Approximate values from a learned model for known or invented materials:

ML-r2SCAN with HSE06's shift predicts that non-crystalline Ga–Si–Ca–O–N (18.7 at.% Ga, 15.9 at.% Si, 4.3 at.% Ca, 55 at.% O and 6.1 at.% N) (remark: a learned potential made the glass; this method failed a lab check) has a RI at 633 nm of 1.723.
ML-r2SCAN+rVV10 with HSE06 band edges gives the fcc Pt(100)/tetragonal TeO₂(101) interface (remark: this method failed a lab check) a p-type Schottky barrier of 2.01 eV.